Read every value below as a machine-learned estimate of what the stated method would give, not as a calculation or measurement. Some random noise has been added.

In ML-DFT-r2SCAN, the impurity-modified work of separation associated with Pt(111) on fluorite-structured SrF2(110) with F at 0.82 monolayer coverage between them (remark: not checked against measurements) is 0.6 J/m2.
Modelling an overlayer of Cu(111) on orthorhombic perovskite-structured NaTaO3(010) with B at a coverage of 0.40 ML at the buried interface (remark: this method failed a lab check: a work of adhesion's change between two substrates) with ML-r²SCAN+rVV10, one finds that the relaxed adhesion energy (work per area to split the interface, minimized over which surface keeps the impurity) is about 1.0 J/m2.
The relaxed adhesion energy (work per area to split the interface, minimized over which surface keeps the impurity) for Ta(110) bonded to M′-fergusonite-structured YTaO4(010) with C at an areal density of 6.5 nm^-2 in between (remark: not checked against measurements), according to ML-DFT-r2SCAN, is 0.0 J/m2.
The ML-r²SCAN+rVV10 prediction for the work of separation (relaxed, with the impurity staying on whichever surface gives the lower energy) of the Li(110)/ζ-Fe2N-structured Mo2C(111) interface with O impurities at 9.2e14 cm⁻² (remark: this method has passed no lab check, and failed one on pairs that react) is 0.9 J/m2.
The relaxed separation work that ML-r²SCAN+rVV10 assigns to Re(0001) on wurtzite-structured AlN(11-20) with 6.2 atoms/nm² of H trapped beneath the film (remark: this method failed its lab check) is about 1.9 J/m2.
For a film of W(110) on Mo-ended CuAl2-structured Mo2B(001) with 6.5 S atoms per square nanometre at the interface (remark: not checked against measurements), the relaxed work of separation at the ML-DFT-r2SCAN level of theory is 1.6 J/m2.
The ML-r²SCAN+rVV10 functional places the work of adhesion (energy per area to part the interface into relaxed surfaces, leaving the impurity where the energy is lower) for the interface between Pt3Sn(111) and fluorite-structured CaF2(111) containing 13.5 atoms of Cl per square nanometre (remark: this method failed a lab check: a work of adhesion's change between two substrates) at 0.16 J/m2.
The film-substrate work of separation (including relaxation, with the impurity remaining on the surface where it is more stable) for the CuZn(110)/Zr-ended 211 MAX-structured Zr2SnC(0001) junction incorporating 0.44 ML of P (remark: not checked against measurements), according to ML-DFT-r2SCAN, is about 1.98 J/m2.
For reference, the ML-DFT-r2SCAN relaxed film-substrate work of separation for an interface holding 6.7 atoms/nm² of Cl between Ru(0001) and zircon-structured YVO4(100) (remark: not checked against measurements) is 0.07 J/m2.
Note that the ML-r²SCAN+rVV10 interfacial work of separation (both surfaces relaxed, impurity retained by the one that binds it more strongly) for ZrO2(-111) (baddeleyite type) coated with Ag(111), with B at a coverage of 0.28 ML at the boundary (remark: this method failed a lab check: a work of adhesion's change between two substrates) is 0.8 J/m2.
We report the ML-DFT-r2SCAN relaxed separation work for an overlayer of Sb(0001) on B-ended aluminium diboride-structured ZrB2(0001) with Mg impurities at 6.7e14 cm⁻² at the buried interface (remark: not checked against measurements) as 0.62 J/m2.
For the interface between Au(111) and BaO-ended cubic perovskite-structured BaZrO3(001) containing Al impurities at 5.1e14 cm⁻² (remark: this method failed a lab check: a work of adhesion's change between two substrates), ML-r²SCAN+rVV10 gives the work of separation (relaxed separated slabs minus the joined interface, per unit area, with the impurity on its preferred side) as about 1.9 J/m2.
Note that the ML-r²SCAN+rVV10 work of separation (relaxed, with the impurity staying on whichever surface gives the lower energy) for the Pd(111)-on-rock salt-structured TiN(110) interface carrying 1.4e15 atoms/cm² of O (remark: this method has passed no lab check, and failed one on pairs that react) is 0.9 J/m2.
With the ML-DFT-r2SCAN functional, the relaxed work of adhesion for the NiAl(110)/FeSi-structured CoSi(001) stack with 1.1e15 S atoms per square centimetre between the layers (remark: not checked against measurements) works out to 1.05 J/m2.
Estimated relaxed separation work (lower of the values for leaving the impurity on the film or on the substrate) for Ag(001) on ZrO2(101) (tetragonal zirconia type) with 13.2 atoms of Cl per square nanometre between them (remark: not checked against measurements) (ML-DFT-r2SCAN): about 0.2 J/m2.
ML-r²SCAN+rVV10 predicts the relaxed work of separation (impurity left on the energetically preferred surface) for an overlayer of Ag(001) on delafossite-structured PtCoO2(01-12) with 4.6 Cl atoms per square nanometre at the buried interface (remark: this method has passed no lab check, and failed one on pairs that react) to be 0.8 J/m2.
The entry for the Au(001)/spinel-structured MgGa2O4(001) stack with F at a dose of 2.9e14 cm^-2 between the layers (remark: not checked against measurements) records the ML-DFT-r2SCAN relaxed interfacial work of separation as 0.5 J/m2.
Density functional theory with ML-DFT-r2SCAN puts the relaxed film-substrate work of separation for RuAl(110) on CrB-structured NbB(111) with a sheet density of 1.3e15 B atoms per cm² trapped beneath the film (remark: not checked against measurements) at 3.8 J/m2.
